Estimated by a model fitted to DFT

Ru₅Si₃ (010) (Pbam)/BaNbO₃ (100) (Pm3̄m) stack; estimated r²SCAN+rVV10; ideal work of separation (W_sep): 2.36 J/m²
GdScO₃ (001) (Pnma)/InSb (110) (F4̄3m) stack; estimated r²SCAN+rVV10; ideal work of separation (W_sep): 0.65 J/m²
BiInO₃ (100) (Pna2₁)/RbF (100) (Fm3̄m) stack; estimated r²SCAN+rVV10; ideal work of separation (W_sep): 0.44 J/m²
film of Nb (110) on B-terminated ReB₂ (0001); estimated r²SCAN+rVV10 (remark: this method has passed no lab check, and failed one on pairs that react); separation work: 4.83 J/m²